Machine-learning estimates, not calculations

At the ML-estimated r²SCAN+rVV10 level, Im-3m W(111) on Fd-3m Ti2C(111) shows a work of separation of 4.63 J/m². According to ML-estimated r²SCAN+rVV10, a monoclinic copper germanium sulfide (010)/c-BN (110) stack has a work of separation of 0.81 J/m². At the ML-estimated r²SCAN+rVV10 level, a B2 TiRe (100)/L12 trinickel silicide (100) stack shows a work of separation of 5.35 J/m². According to ML-estimated r²SCAN+rVV10, a cubic gallium arsenide (111)B/rhombohedral thallium antimony telluride (0001) stack has a work of separation of 0.53 J/m². At the ML-estimated r²SCAN+rVV10 level, zirconium (0001) bonded to tantalum nitride (11−20) (ε-TaN structure) (remark: this method has passed no lab check, and failed one on pairs that react) shows a work of separation of 4.12 J/m². At the ML-estimated r²SCAN+rVV10 level, Fdd2 Au2O3(100) on Fd-3m Si(111) shows a work of separation of 4.34 J/m². According to ML-estimated r²SCAN+rVV10, a hexagonal Ti2InN (0001)/Cu3Au-type PaIr3 (100) stack has a work of separation of 5.92 J/m². According to ML-estimated r²SCAN+rVV10, C2/m Pt3Si(10-1) on Im-3m W(100) has a work of separation of 5.18 J/m². According to ML-estimated r²SCAN+rVV10, Fm-3m Ag(100) on Fm-3m Pd(100) has a work of separation of 3.06 J/m². According to ML-estimated r²SCAN+rVV10, scandium (0001) bonded to lanthanum hexaboride (111) (calcium hexaboride structure) (remark: this method has passed no lab check, and failed one on pairs that react) has a work of separation of 2.81 J/m². At the ML-estimated r²SCAN+rVV10 level, a tetragonal niobium phosphide (101)/cubic YbHg (111) stack shows a work of separation of 2.23 J/m². At the ML-estimated r²SCAN+rVV10 level, an orthorhombic LaRh (010)/cubic aluminum phosphide (110) stack (remark: this method failed a lab check: work of separation) shows a work of separation of 1.3 J/m². At the ML-estimated r²SCAN+rVV10 level, a cubic actinium dihydride (111)/cubic lithium chloride (100) stack (remark: this method failed a lab check: work of separation) shows a work of separation of 0.54 J/m². According to ML-estimated r²SCAN+rVV10, iridium (111) bonded to dimolybdenum carbide (101) (ζ-Fe2N structure) (remark: this method has passed no lab check, and failed one on pairs that react) has a work of separation of 4.46 J/m². At the ML-estimated r²SCAN+rVV10 level, C2/m Ga2O3(100) on P3121 BaZnO2(10-12) shows a work of separation of 1.04 J/m². According to ML-estimated r²SCAN+rVV10, Pa-3 MgSe2(110) on F-43m YPtSb(110) has a work of separation of 1.65 J/m². According to ML-estimated r²SCAN+rVV10, zirconium (0001) bonded to lead fluoride (110) (fluorite structure) (remark: this method failed a lab check: a work of adhesion's change between two substrates) has a work of separation of 2.48 J/m². According to ML-estimated r²SCAN+rVV10, an α-MoGe2 (100)/C40 niobium digermanide (0001) stack has a work of separation of 2.59 J/m². According to ML-estimated r²SCAN+rVV10, a tetragonal calcium peroxide (001)/orthorhombic zinc silicon nitride (010) stack has a work of separation of 0.86 J/m². At the ML-estimated r²SCAN+rVV10 level, a β′-NbRu (101)/titanium dioxide (101) [I41/amd] stack (remark: this method failed a lab check: work of separation) shows a work of separation of 2.1 J/m². At the ML-estimated r²SCAN+rVV10 level, an orthorhombic AlGaN2 (010) [wurtzite (10-10)]/hexagonal sodium antimonide (0001) stack shows a work of separation of 0.93 J/m². At the ML-estimated r²SCAN+rVV10 level, a rhombohedral copper gallium oxide (01-12)/orthorhombic lanthanum yttrium oxide (100) stack shows a work of separation of 1.59 J/m². According to ML-estimated r²SCAN+rVV10, Pm-3m HoTl(100) on I4/mmm MoSi2(001) has a work of separation of 3.45 J/m². According to ML-estimated r²SCAN+rVV10, P42/mnm IrO2(101) on Pm-3m PrHg(111) has a work of separation of 4.08 J/m². At the ML-estimated r²SCAN+rVV10 level, lanthanum (111) bonded to lanthanum scandate (010) (orthorhombic perovskite structure) (remark: this method failed a lab check: a work of adhesion's change between two substrates) shows a work of separation of 2.07 J/m². At the ML-estimated r²SCAN+rVV10 level, a rhombohedral nickel carbide (01-12)/tetragonal zinc cyanamide (110) stack (remark: this method failed a lab check: work of separation) shows a work of separation of 1.36 J/m². At the ML-estimated r²SCAN+rVV10 level, a L12 trinickel silicide (100)/cubic yttrium dodecaboride (100) stack shows a work of separation of 4.71 J/m². At the ML-estimated r²SCAN+rVV10 level, a tetragonal zirconium silicon selenide (001)/cubic sodium fluoride (100) stack (remark: this method failed a lab check: work of separation) shows a work of separation of 0.28 J/m². At the ML-estimated r²SCAN+rVV10 level, Os(0001) on Si3N4(0001) (β-silicon nitride structure) (remark: this method failed its lab check) shows a work of separation of 2.86 J/m². At the ML-estimated r²SCAN+rVV10 level, Pm-3m Ba3SnO(100) on Cmcm VB(010) shows a work of separation of 1.87 J/m². At the ML-estimated r²SCAN+rVV10 level, a tetragonal Ca4As2O (001)/orthorhombic OsAs2 (101) stack shows a work of separation of 1.23 J/m². According to ML-estimated r²SCAN+rVV10, a trigonal lanthanum oxide (0001)/rhombohedral RbLuSe2 (11-20) stack has a work of separation of 0.97 J/m².